# Values estimated by a neural network (not first-principles results)

ML-DFT (r2SCAN) run on amorphous 67SiO2·22SrO·11TiO2 (remark: a learned potential made the glass) finished: ε(0) = 7.23
ML-DFT (r2SCAN) run on amorphous 62.6Al2O3·30.9HfO2·6.5ZrO2 (remark: a learned potential made the glass) finished: ε(0) = 11.1
ML-DFT (r2SCAN) run on amorphous 56.2HfO2·28.1SiO2·8.1Al2O3·7.6ZrO2 (remark: a learned potential made the glass) finished: ε(0) = 12.6
ML-DFT (r2SCAN) run on a-Ge26Si21Te18Se35 (remark: a learned potential made the glass) finished: ε(0) = 12.9
ML-DFT (r2SCAN) run on a-Ta40As7Se53 (remark: a learned potential made the glass) finished: ε(0) = 17.2
ML-DFT (r2SCAN) run on a-(In2O3)0.961(WO3)0.039 (remark: a learned potential made the glass) finished: ε(0) = 16.5
ML-DFT (r2SCAN) run on amorphous 70.1SiO2·26.8ZrO2·3.1B2O3 (remark: a learned potential made the glass) finished: ε(0) = 6.30
ML-DFT (r2SCAN) run on amorphous Ge41Sb16Te31Se12 (remark: a learned potential made the glass) finished: ε(0) = 31.8
ML-DFT (r2SCAN) run on a-Y0.5B0.23Al0.14Nb0.13O0.781N0.566 (remark: a learned potential made the glass) finished: ε(0) = 17.3
ML-DFT (r2SCAN) run on amorphous 66.3Y2O3·26Ta2O5·7.7TiO2 (remark: a learned potential made the glass) finished: ε(0) = 19.9
ML-DFT (r2SCAN) run on amorphous 91.7TiO2·4.2Al2O3·4.2GeO2 (remark: a learned potential made the glass) finished: ε(0) = 27.6
ML-DFT (r2SCAN) run on amorphous La85Al15 oxide (remark: a learned potential made the glass) finished: ε(0) = 24.5
ML-DFT (r2SCAN) run on a-Si0.43Y0.26Al0.24B0.07O1.025N0.46 (remark: a learned potential made the glass) finished: ε(0) = 10.2
ML-DFT (r2SCAN) run on amorphous 64.2SnO2·21.2Ga2O3·14.5ZnO (remark: a learned potential made the glass) finished: ε(0) = 13.7
ML-DFT (r2SCAN) run on a-Zr0.36B0.34Al0.2La0.1O0.721N0.639 (remark: a learned potential made the glass) finished: ε(0) = 17.0
ML-DFT (r2SCAN) run on a-Te0.71Ti0.16Si0.13O1.854N0.098 (remark: a learned potential made the glass) finished: ε(0) = 19.3
ML-DFT (r2SCAN) run on amorphous 89.5SiO2·6.1Nb2O5·4.4Y2O3 (remark: a learned potential made the glass) finished: ε(0) = 5.38
ML-DFT (r2SCAN) run on amorphous Zn57Ge28Hf15 oxide (remark: a learned potential made the glass) finished: ε(0) = 12.7
ML-DFT (r2SCAN) run on amorphous In71Si29 oxide (remark: a learned potential made the glass) finished: ε(0) = 12.3
ML-DFT (r2SCAN) run on amorphous 81SnO2·13.7In2O3·5.4Al2O3 (remark: a learned potential made the glass) finished: ε(0) = 14.6
ML-DFT (r2SCAN) run on amorphous Sn37Zn35Hf20As8 oxide (remark: a learned potential made the glass) finished: ε(0) = 15.0
ML-DFT (r2SCAN) run on a-Si0.59Al0.41O1.283N0.341 (remark: a learned potential made the glass) finished: ε(0) = 6.52
ML-DFT (r2SCAN) run on amorphous Si64Li26Al10 oxide (remark: a learned potential made the glass) finished: ε(0) = 5.25
ML-DFT (r2SCAN) run on amorphous 37Nb2O5·63ZrO2 (remark: a learned potential made the glass) finished: ε(0) = 23.4